Approximate values from a learned model for real and hypothetical materials (not calculations).

With ML-r2SCAN with HSE06's shift, we obtain for melt-quenched amorphous Zr0.34Al0.26Ca0.2Si0.2O1.67 (remark: a learned potential made the glass; this method failed a lab check) an estimated Tauc-plot optical bandgap of 5.57 eV.
Calculations on silver germanide (AgGe3) in P2_1/m, no. 11 with ML-DFT-r2SCAN yield an ωp of 4.63 eV.
With ML-DFT-PBEsol, we obtain for the (101) surface of ScNbAl6 in P4/mmm a surface energy σ of 1.74 J/m^2.
With ML-r2SCAN+rVV10, we obtain for CH3O3AsPb(11-20) in R-3, no. 148 (from the bulk band edges) an ionization potential (IP) of 6.16 eV.
Calculations on barium yttrium manganese oxide (Ba2YMnO6) in Fm-3m, no. 225 with ML-r2SCAN+U+rVV10 yield a formation energy per atom of -2.87 eV per atom.
Calculations on the La-Rh-Ga compound La2RhGa8 in P4/mmm, no. 123 with ML-DFT-r2SCAN (remark: without LO-TO splitting) yield a highest Γ-point phonon frequency of 217 cm⁻¹.
Calculations on melt-quenched amorphous Ge0.14As0.41Te0.3Se0.15 with ML-DFT-HSE06 (remark: a learned potential made the glass) yield an estimated energy gap excluding band tails of 1.56 eV.
Calculations on a vacant silver site (Va_Ag) in yttrium silver selenide (YAgSe2) in P2_12_12_1, no. 19 with ML-DFT-HSE06 (remark: further charges may be stable) yield an acceptor ionization energy (0/-) of 0.02 eV.
With ML-DFT-HSE06, we obtain for an oxygen dopant on a nitrogen site (O_N) in Ga27As26N in P1, no. 1 (remark: further charges may be stable) an acceptor ionization energy (0/-) of 0.89 eV.
Calculations on the (31-1) facet of magnesium mercury selenide (MgHg2Se3) in Cc, no. 9 (from the bulk band edges) with ML-DFT-HSE06 yield an ionization potential (IP) of 6.15 eV.
With ML-DFT-r2SCAN, we obtain for the Pd-Cu compound Pd2Cu in Immm, no. 71 an ωp of 5.63 eV.
Calculations on the Li_S + S_Li antisite pair in γ-Li3PS4 (charge: 0) with ML-r2SCAN+rVV10 yield a ΔE for site exchange of a nearby atom pair of 3.91 eV.
Calculations on NbIr(110) on MnPS3(001) with ML-r2SCAN+rVV10 with HSE06 band edges (remark: this method failed a lab check) yield an n-SBH of 1.29 eV.
Calculations on Dy3Si2Sb3O16 in C2/c with ML-DFT-r2SCAN yield an electronic part of the relative permittivity at the r²SCAN level of 3.56.
Calculations on the Ba-Zn-In compound Ba3ZnIn2 in Cmmm, no. 65 with ML-DFT-r2SCAN yield an ωp of 3.93 eV.
Calculations on the W-Cu-Al compound W2CuAl in I4/mmm, no. 139 with ML-DFT-r2SCAN yield a formation energy per atom of 0.02 eV per atom.
With ML-r2SCAN+rVV10, we obtain for Pmmn Ag3Sn(100) on R-3m CuGaO2(11-20) (remark: this method failed a lab check) a work per unit area to separate the interface into two free surfaces of 1.03 J/m^2.
With ML-DFT-HSE06, we obtain for KZn4(PO4)3 in P1, no. 1 an estimated band-gap energy of 5.59 eV.
With ML-DFT-r2SCAN, we obtain for the (131) facet of calcium nickel silicide (Ca2Ni8Si) in Amm2, no. 38 a surface energy σ of 1.71 J/m^2.
Calculations on melt-quenched amorphous AlYPHfOxNy (Al:Y:P:Hf = 57:16:15:12, O:N = 79:21) with ML-r2SCAN+rVV10 (remark: a learned potential made the glass) yield a volumetric mass density of 4.37 g/cm³.
Calculations on KBiS2 in R-3m with ML-r2SCAN+rVV10 yield a formation energy per atom of -0.94 eV per atom.
With ML-DFT-r2SCAN, we obtain for the Si_C + C_Si antisite pair in Si31C in I-43m, no. 217 (charge: 0) a ΔE for site exchange of a nearby atom pair of 0.91 eV.
Calculations on the Ga(010)/PbF2(111) interface with ML-r2SCAN+rVV10 with HSE06 band edges yield an n-SBH of 2.12 eV.
With ML-r2SCAN+rVV10, we obtain for silver indium zirconium telluride (AgInZrTe4) in P4_122, no. 91 a mh of 0.50 m_e.